Compound; Space group; Theory; Stiffness coefficient c33 [GPa]
Sn2RhNb2; C2/m, monoclinic; ML-r2SCAN meta-GGA; 226